Neural-network predictions for real and hypothetical materials

## double perovskite lanthanum zinc titanate, V_O defect
ML-hybrid DFT (HSE06) results
remark: further charges may be stable
ε(0/−1) − Ev: 4.1 eV